Properties predicted by machine learning for known or invented materials (not simulated directly):

ML-r2SCAN gives the c-BN(110)–TiNi interface an interfacial energy γ of 2.67 J m-2.